Estimates, from a fitted model

For each compound: ML-estimated mean atomic volume [Å³]; ML-estimated volume modulus [gigapascals]; ML-estimated total thermal conductivity [W/(m K)]; ML-estimated formation enthalpy [eV/atom]; ML-estimated Young's modulus E [gigapascals]
FeBiPO$_6$ | 12.70 89 3.1 -1.93 110
Na$_3$In$_3$P$_4$O$_{16}$ | 12.11 76 3.2 -2.43 110
LuW2AgO8 | 12.60 124 1.9 -2.36 100
EuH$_2$B$_2$ | 11.07 59 8 -0.55 120
K2Mn2Pd3F12 | 14.78 52 2.0 -2.31 55
Cr2H2SO5Cl2 | 13.62 32.2 2.7 -1.52 56
CoC$_2$Sb$_{10}$H$_3$ | 21.2 38.8 2.1 0.16 54
Te2Cl (space group Pnma) | 30.9 22.2 1.2 -0.29 30
Ge$_3$CuH$_4$N$_2$O | 13.14 25.8 2.7 -0.36 42
MoH2Ge5N2O6 | 13.98 43.1 3.7 -1.19 63
CuH6C5N2O5 | 9.94 15.9 2.4 -0.55 25
Tl$_4$Cd$_3$Sb$_2$As$_8$O$_{20}$ (space group Aea2) | 17.01 35.1 0.9 -1.26 45
CuC$_{32}$O$_8$F$_{16}$ (space group P-1) | 12.43 11.8 2.8 -0.64 14
Ni$_4$Cl$_6$O | 18.46 35.6 2.8 -1.05 48
La$_5$Ge$_{0.2}$Sn$_{3.8}$ | 32.7 53 0.9 -0.86 68
Pr4Pt6F19 | 14.68 83 4.8 -2.69 72
Fe$_2$O$_9$S$_3$ | 12.93 41.0 2.8 -1.49 64
AuCs$_4$Mo$_4$F$_3$ | 26.6 32.2 1.4 -1.14 43
TaGaFe$_2$ | 12.96 206 15 -0.29 320
PrCr$_2$H$_7$Se$_7$ | 18.26 23.9 1.2 -0.53 30
Ba$_7$Ag$_2$P$_8$Cl$_6$ | 27.6 36.5 1.1 -1.60 52
HLa(CN$_2$)$_2$ | 12.20 79 3.8 -0.61 76
K$_2$WO$_3$ | 17.01 52 3.3 -2.01 69
HoTaB$_{14}$ (space group Imma) | 8.47 226 33 -0.35 410
Ba$_{0.3}$Pd$_{0.7}$SeO$_4$ | 15.54 28.7 2.8 -1.07 38
Na$_3$AgIO$_2$F$_7$ | 14.17 33.5 0.79 -1.92 33
TmSnGe (space group Cmcm) | 22.7 73 21 -0.65 110
GeH$_8$C$_4$Br$_2$O$_2$ (space group C2/c) | 12.57 10.6 1.4 -0.39 14
Ge$_2$H$_6$O | 12.83 8.6 3.9 -0.22 17
NaAgAu | 20.2 63 70 -0.21 58
LiCo$_2$Sn | 13.22 134 61 -0.12 190
NRu$_6$Ge$_5$ | 13.66 206 6.9 -0.25 230